Ag9Au2Sn (P4/mmm) was studied in ML-DFT-r2SCAN, where its ΔEf equals -0.02 eV per atom.